Within ML-r²SCAN, Si2N5 [P63] is found to have a static dielectric constant of 5.65.
Within ML-r²SCAN, CaPb3 on diamond(111) is found to have an interface energy of 3.39 J m-2.
a Ca (001)/BeO (11−20) (wurtzite structure) stack was studied in ML-r²SCAN+rVV10 (remark: this method failed a lab check), where its reversible work per unit area to separate the interface into two free surfaces equals 0.53 J m-2.
zirconium tungsten selenide (Zr2WSe7) [P1] was studied in ML-HSE06, where its estimated bandgap equals 0.21 eV.